Machine-learning estimates, not calculations

crystal	space group	system	functional	remark	result
3C-SiC	F-43m	Au on C's site next to Sb on C's site	ML-predicted HSE06	shallow levels aren't counted	(0/-) CTL below the CBM 0.42 eV
CuAu-type In0.5Ga0.5As	-	Ta_In–Si_In pair, alloy with ordered site occupancy	ML-predicted HSE06	shallow levels aren't counted	(3+/2+) CTL below the CBM 0.52 eV
cubic boron nitride	F-43m	Y_B–C_N pair	ML-predicted HSE06	shallow levels aren't counted	(2+/+) CTL below the CBM 5.56 eV
hexagonal lanthanum oxide	-	N_i–Be_i pair	ML-predicted HSE06	shallow levels aren't counted	(+/-) CTL below the CBM 1.13 eV
monoclinic zirconia	-	W_Zr–C_O pair	ML-HSE06	shallow levels aren't counted	(0/-) CTL below the CBM 1.21 eV
wurtzite AlN	P63mc	Te on N's site next to a vacancy of N	estimated HSE06	shallow levels aren't counted	(3+/2+) CTL below the CBM 5.09 eV
monoclinic gallium oxide	-	Li_i–Ta_Ga pair	surrogate HSE06	shallow levels aren't counted	(2+/+) CTL below the CBM 0.8 eV
alpha-gallium nitride	-	W_Ga–Mn_Ga pair	ML-predicted HSE06	shallow levels aren't counted	(0/-) CTL below the CBM 0.03 eV
cubic yttrium oxide	-	H_i–B_Y pair	estimated HSE06	shallow levels aren't counted	(2+/+) CTL below the CBM 5.04 eV
α-quartz SiO2	P3221	B on Si's site next to Sr on Si's site	surrogate HSE06	shallow levels aren't counted	(-/2-) CTL below the CBM 4.23 eV
monoclinic IGZO	P2/m	Li_In–K_Ga pair, alloy with ordered site occupancy	estimated HSE06	shallow levels aren't counted	(3-/4-) CTL below the CBM 0.63 eV
antiferrodistortive strontium titanate	-	Ca_Ti–Al_Ti pair	surrogate HSE06	shallow levels aren't counted	(-/3-) CTL below the CBM 2.36 eV